Approximate values from a learned model for real and hypothetical materials (not calculations)

When the (001) WO5P surface (#4) is calculated with ML-r2SCAN+U+rVV10, the γ_surf is 0.98 J/m2.

When a copper-on-nickel substitution (CuNi) in NiO2 (nickel oxide) (#164) is calculated with an ML model of the study of a defect (r2SCAN+rVV10, against HSE06's band edges) (remark: further charges may be stable), the defect formation energy at mid-gap under the most favorable growth conditions is 1.19 eV.

We ran ML-r2SCAN+rVV10 with HSE06 band edges on monolayer InSe on NiSi2(110) (remark: this method failed a lab check) and found that its barrier height Φ_Bn is 0.52 eV.

We ran ML-r2SCAN+rVV10 with HSE06 band edges on MgO(100) grown on AlInAs2(100) [zincblende (110)] and found that its barrier height for holes going from MgO to AlInAs2 is -2.65 eV.

When Th2As3S (#51) is calculated with ML-r2SCAN+rVV10, the Drude plasma energy ħΩ_p is 4.23 eV.

We ran ML-r2SCAN with HSE06 band edges on a ZrNi2Ga/diamond(001) stack (remark: this method failed a lab check) and found that its barrier height Φ_Bn is 4.15 eV.

When a Nb2AlC/AlGaN2(10-10) stack is calculated with ML-r2SCAN with HSE06 band edges (remark: this method failed a lab check), the barrier height Φ_Bn is 1.76 eV.

When C7H5N3O (P21/c) is calculated with ML-HSE06 hybrid DFT, the predicted energy gap is 3.54 eV.

We ran ML-r2SCAN+rVV10 on SrBi2Ta2O9(100)/Ta3N5(110) (remark: this method failed a lab check) and found that its work per unit area to separate the interface into two free surfaces is 1.61 J/m2.

When LaScIr intermetallic (#62) is calculated with ML-r2SCAN meta-GGA (remark: without LO-TO splitting), the top zone-centre optical mode is 213 cm⁻¹.

When Cr(110) on LiCl(001) (rock salt structure) is calculated with ML-r2SCAN+rVV10 (remark: this method failed a lab check), the reversible work per unit area to separate the interface into two free surfaces is 0.47 J/m2.

We ran ML-HSEsol on BeSiSb2 (#122) (remark: without LO-TO splitting) and found that its top zone-centre optical mode is 518 cm⁻¹.